| crystal | functional | remark | gravimetric density [g/cm3] |
|---|---|---|---|
| amorphous Si47Ni26Pd20Ti7 oxide | ML-r²SCAN+rVV10 | a learned potential made the glass | 3.65 |